Task: estimate the ML-r2SCAN result for C15HgNb9Y14 [C2/c, no. 15].
Answer: predicted electronic band gap 0.0 eV